Y2SiO5(001) covered by Al3Sc(111) | ML-r²SCAN+rVV10 with HSE06 band edges | Ec − EF at the interface: 2.57 eV
anatase-type TiO2(101) covered by Co(0001) | ML-r²SCAN+rVV10 with HSE06 band edges | Ec − EF at the interface: 0.18 eV
LaGaO3(120) covered by Fe(110) | ML-r²SCAN+rVV10 with HSE06 band edges | Ec − EF at the interface: 2.10 eV
LaOBr(001) covered by Pt(001) | ML-r²SCAN+rVV10 with HSE06 band edges | Ec − EF at the interface: 2.08 eV
Pt(001) on TiO2(101) (rutile structure) | ML-r²SCAN+rVV10 with HSE06 band edges | Ec − EF at the interface: 0.95 eV
Mo(110) on Sr-ended SrSnO3(010) (orthorhombic perovskite structure) | ML-r²SCAN+rVV10 with HSE06 band edges | Ec − EF at the interface: -0.13 eV
AlN(11−20) covered by Fe(110) | ML-r²SCAN+rVV10 with HSE06 band edges | Ec − EF at the interface: 2.76 eV
Pt3Sn(111) on MgSiN2(010) (β-NaFeO2 structure) | ML-r²SCAN+rVV10 with HSE06 band edges | Ec − EF at the interface: 3.40 eV
AlF3(11−20) covered by Sb(0001) | ML-r²SCAN+rVV10 with HSE06 band edges | Ec − EF at the interface: 1.61 eV
LiTaO3(10−10) covered by Ni(001) | ML-r²SCAN+rVV10 with HSE06 band edges | Ec − EF at the interface: 1.47 eV
LiCl(001) covered by TiN(001) | ML-r²SCAN+rVV10 with HSE06 band edges | Ec − EF at the interface: 2.56 eV
LaScO3(010) covered by Os(0001) | ML-r²SCAN+rVV10 with HSE06 band edges | Ec − EF at the interface: 3.13 eV
LiYF4(112) covered by In(101) | ML-r²SCAN+rVV10 with HSE06 band edges | Ec − EF at the interface: 3.64 eV
Sn(100) on Si-ended La2SiO5(010) (X1 oxyorthosilicate structure) | ML-r²SCAN+rVV10 with HSE06 band edges | Ec − EF at the interface: 2.24 eV
ZnTiO3(0001) covered by V(110) | ML-r²SCAN+rVV10 with HSE06 band edges | Ec − EF at the interface: 0.71 eV
LiYF4(112) covered by Zn(0001) | ML-r²SCAN+rVV10 with HSE06 band edges | Ec − EF at the interface: 3.82 eV
Cd(0001) on KCl(001) (rock salt structure) | ML-r²SCAN+rVV10 with HSE06 band edges | Ec − EF at the interface: 2.77 eV
SnO2(101) covered by AgMg(110) | ML-r²SCAN+rVV10 with HSE06 band edges | Ec − EF at the interface: -0.29 eV
CaO(110) covered by CuZn(110) | ML-r²SCAN+rVV10 with HSE06 band edges | Ec − EF at the interface: 2.11 eV
RuAl(110) on LaGaO3(120) (orthorhombic perovskite structure) | ML-r²SCAN+rVV10 with HSE06 band edges | Ec − EF at the interface: 2.30 eV
Al-terminated LiAlO2(101) covered by Os(0001) | ML-r²SCAN+rVV10 with HSE06 band edges | Ec − EF at the interface: 3.43 eV
corundum-type Ga2O3(11−20) covered by Ni(001) | ML-r²SCAN+rVV10 with HSE06 band edges | Ec − EF at the interface: 0.88 eV
Y2SiO5(001) covered by Cu(001) | ML-r²SCAN+rVV10 with HSE06 band edges | Ec − EF at the interface: 3.19 eV
β-gallia-type Al2O3(100) covered by In(101) | ML-r²SCAN+rVV10 with HSE06 band edges | Ec − EF at the interface: 2.43 eV